# ML estimates

ML-r2SCAN meta-GGA run on Y4ClTe3 (space group Immm, orthorhombic) finished: resistivity at 300 K = 93 μΩ cm
ML-DFT (PBEsol) run on Ti4GaV2 (space group P4/mmm, tetragonal) finished: resistivity at 300 K = 125 μΩ cm
ML-PBEsol with spin–orbit coupling run on Sr5Zn2Ga5 (space group C2/m) finished: resistivity at 300 K = 71 μΩ cm
ML-PBEsol with spin–orbit coupling run on titanium tin carbide (space group P63/mmc, hexagonal) finished: resistivity at 300 K = 14.3 μΩ cm
ML-r2SCAN meta-GGA run on Sc2Al9Ni6B (space group I-4, tetragonal) finished: resistivity at 300 K = 27.7 μΩ cm
ML-DFT (PBEsol) run on Ti2CuB3 (space group Cmcm, orthorhombic) finished: resistivity at 300 K = 16.2 μΩ cm
ML-DFT (PBEsol) run on Ta3As (space group P42/n, tetragonal) finished: resistivity at 300 K = 160 μΩ cm
ML-r2SCAN meta-GGA run on Ac3Ge2N2 (space group P21/m, monoclinic) finished: resistivity at 300 K = 86 μΩ cm
ML-r2SCAN meta-GGA run on MnTaNb2S6 (space group Cmcm, orthorhombic) finished: resistivity at 300 K = 115 μΩ cm
ML-r2SCAN meta-GGA run on MgBaGe (space group P4/nmm, tetragonal) finished: resistivity at 300 K = 100 μΩ cm
ML-DFT (PBEsol) run on Ag3Pt9Rh20 (space group P4/mmm, tetragonal) finished: resistivity at 300 K = 17.2 μΩ cm
ML-r2SCAN meta-GGA run on Sc2ZnBr (space group R-3m, rhombohedral) finished: resistivity at 300 K = 68 μΩ cm